Parameter used for Lu2Sn2S7 — ML-estimated Young's modulus: 72 gigapascals